Estimated by a model fitted to DFT

P63/mmc Zr(10-11) on P-6m2 MoC(11-20)
functional: ML-predicted r²SCAN+rVV10
work of separation: 4.54 J/m²

Sn(101) [I4₁/amd] grown on MnO₂(100) [P4₂/mnm]
functional: ML-predicted r²SCAN+rVV10
remark: this method failed a lab check: work of separation
work of separation: 1.24 J/m²

P4/nmm ZrSiSe(001) on I4mm BaSrTi2O6(110) [perovskite (100)]
functional: ML-predicted r²SCAN+rVV10
remark: this method failed a lab check: work of separation
work of separation: 0.53 J/m²

I-42m Cu2CdGeSe4(001) on Pbcm CaNb2O4(100)
functional: ML-predicted r²SCAN+rVV10
work of separation: 0.96 J/m²

Ni₂Si(101) [Pnma] grown on SrZn₂P₂(0001) [P3̄m1]
functional: ML-predicted r²SCAN+rVV10
remark: this method failed a lab check: work of separation
work of separation: 1.77 J/m²

YPt₃(110) [Pm3̄m] grown on TlI(001) [Cmcm]
functional: ML-predicted r²SCAN+rVV10
remark: this method failed a lab check: work of separation
work of separation: 1.58 J/m²

LiTl(100) [Pm3̄m] grown on TaMoN(001) [P4/nmm]
functional: ML-predicted r²SCAN+rVV10
work of separation: 1.35 J/m²

Ni₃C(011̄2) [R3̄c] grown on Cs(110) [Im3̄m]
functional: ML-predicted r²SCAN+rVV10
work of separation: 1.19 J/m²

Ti(101̄1) [P6₃/mmc] grown on RbLaO₂(101̄4) [R3̄m]
functional: ML-predicted r²SCAN+rVV10
remark: this method failed a lab check: work of separation
work of separation: 1.52 J/m²

Nb(110) on B-ended TiB2(0001) (aluminium diboride structure)
functional: ML-predicted r²SCAN+rVV10
remark: this method has passed no lab check, and failed one on pairs that react
work of separation: 6.96 J/m²

Au(111) [Fm3̄m] grown on SrTl(110) [Pm3̄m]
functional: ML-predicted r²SCAN+rVV10
work of separation: 2.05 J/m²

Mo₃Te₄(011̄2) [R3̄] grown on ScTaO₄(110) [P2/c]
functional: ML-predicted r²SCAN+rVV10
remark: this method failed a lab check: work of separation
work of separation: 0.55 J/m²

SrS(100) [Fm3̄m] grown on InGaAs₂(100) [P4̄m2] [zincblende (110)]
functional: ML-predicted r²SCAN+rVV10
work of separation: 0.38 J/m²

Sc(0001)/CoSi(001) interface
functional: ML-predicted r²SCAN+rVV10
remark: this method has passed no lab check, and failed one on pairs that react
work of separation: 3.93 J/m²

TbZn(110) [Pm3̄m] grown on Nb₃Te(100) [Pm3̄n]
functional: ML-predicted r²SCAN+rVV10
work of separation: 2.96 J/m²

P-6m2 MoC(10-10) on Fdd2 Au2O3(010)
functional: ML-predicted r²SCAN+rVV10
remark: this method failed a lab check: work of separation
work of separation: 2.96 J/m²

P6/mmm ZrB2(10-11) on Pnma HfSi(110)
functional: ML-predicted r²SCAN+rVV10
work of separation: 3.14 J/m²

TbZn(100) [Pm3̄m] grown on NiSb(101̄0) [P6₃/mmc]
functional: ML-predicted r²SCAN+rVV10
work of separation: 2.62 J/m²

Bi(011̄2) [R3̄m] grown on Sc₂C(011̄1) [P3̄m1]
functional: ML-predicted r²SCAN+rVV10
work of separation: 1.8 J/m²

LaB₆(111) [Pm3̄m] grown on PrB₆(111) [Pm3̄m]
functional: ML-predicted r²SCAN+rVV10
work of separation: 2.91 J/m²

P4/mmm TaRu(110) on I41/a SrZnF4(101)
functional: ML-predicted r²SCAN+rVV10
remark: this method failed a lab check: work of separation
work of separation: 2.18 J/m²

ZrSiSe(001) [P4/nmm] grown on IrO₂(100) [P4₂/mnm]
functional: ML-predicted r²SCAN+rVV10
work of separation: 0.88 J/m²

NbIr(110) [P4/mmm] grown on Sm₂O₂S(0001) [P3̄m1]
functional: ML-predicted r²SCAN+rVV10
remark: this method failed a lab check: work of separation
work of separation: 2.17 J/m²

Mg₂Si(110) [Fm3̄m] grown on Ga₂Se₃(010) [Cc]
functional: ML-predicted r²SCAN+rVV10
work of separation: 0.97 J/m²

PtCoO₂(0001) [R3̄m] grown on Li₂O(111) [Fm3̄m]
functional: ML-predicted r²SCAN+rVV10
remark: this method failed a lab check: work of separation
work of separation: 1.42 J/m²

C2/c Al2Ge2O7(100) on Pnma LaBO3(101)
functional: ML-predicted r²SCAN+rVV10
work of separation: 0.76 J/m²

YOF(011̄2) [R3̄m] grown on BaO₂H₂(001) [P2₁/c]
functional: ML-predicted r²SCAN+rVV10
work of separation: 1.03 J/m²

Ba₂PdF₆(100) [Cmce] grown on NaRhO₂(101̄4) [R3̄m]
functional: ML-predicted r²SCAN+rVV10
work of separation: 0.85 J/m²

TaO₂(101) [P4₂/mnm] grown on OsP₂(010) [Pnnm]
functional: ML-predicted r²SCAN+rVV10
remark: this method failed a lab check: work of separation
work of separation: 2.51 J/m²

P63/mmc Zr2InN(0001) on P42/mnm TiO2(101)
functional: ML-predicted r²SCAN+rVV10
remark: this method failed a lab check: work of separation
work of separation: 3.28 J/m²

CaMgC₂O₆(101̄4) [R3̄] grown on RbSmO₂(101̄4) [R3̄m]
functional: ML-predicted r²SCAN+rVV10
work of separation: 0.74 J/m²

Ni₃N(101̄1) [P6₃22] grown on LiPd(0001) [P6̄m2]
functional: ML-predicted r²SCAN+rVV10
work of separation: 3.03 J/m²